Output of a DFT surrogate for possibly hypothetical materials (not first-principles results):

As4Ga2SnZn (I-4) by ML-r²SCAN => B_0 67 GPa
Hf3SnO8 (P2), Al on Hf's site by ML-HSE06 (remark: further charges may be stable) => acceptor ionization energy (-1/0) 1.1 eV
Mn2FeSe2S2 (P4/mmm) by ML-r²SCAN => modulus of rigidity 28 GPa
Ba2Cs6Pd (P-3m1) by ML-r2SCAN+rVV10 => predicted band gap 0.0 eV